- Cs2O2H2SeF4 (space group Cmc21): ML-r2SCAN meta-GGA mean phonon frequency 479 cm-1
- AlSb2Te3 (space group P4bm): ML-r2SCAN+rVV10 vibrational free energy (200 K) -15.7 meV/atom
- Eu3Ni4Ga4 (space group I-43m): ML-r2SCAN meta-GGA states at Fermi level with spin-orbit coupling 1.01 per eV per atom
- RaSrTe4S2 (space group Pbcn): ML-r2SCAN+rVV10 bulk over shear modulus 1.76
- NaCuBeSnS4 (space group I-4), evaluated at temperature T = 300 K: ML-r2SCAN+rVV10 isochoric heat capacity 1.81 MJ/(m³ K)
- Hf4SiP3 (space group P63/mmc): ML-r2SCAN+rVV10 magnetic moment 0.000 μB/atom
- AgCr3O8 (space group C2/m), evaluated at temperature T = 300 K: ML-r2SCAN meta-GGA isochoric heat capacity 2.28 MJ/(m³ K)
- amorphous magnesium zirconium germanium niobium oxide (Zr/(Mg+Zr+Ge+Nb) = 0.27, Ge/(Mg+Zr+Ge+Nb) = 0.16, Nb/(Mg+Zr+Ge+Nb) = 0.14): ML-r2SCAN+rVV10 (remark: a learned potential made the glass) mean bond length 2.024 Å
- GdPdHg (space group P-62m): ML-r2SCAN meta-GGA spin polarisation of current 2 %
- C14H18BrClN2 (space group Pc): ML-r2SCAN+rVV10 estimated least direct gap slope with log volume 0.41 eV
- ThSnI6 (space group P-31c): ML-r2SCAN+rVV10 hole mass (along c) 0.55 m_e
- zircon-type HfSiO4, N dopant on an O site, defect formation energy minimized over growth conditions: ML-r2SCAN with HSE06 band edges (remark: further charges may be stable) formation energy with Fermi level at valence band top (charge -1) 4.87 eV